LaNaNiO₆W(100) surface in P2₁/m, from the bulk band edges
functional: ML-HSE
valence band maximum below the vacuum level: 7.08 eV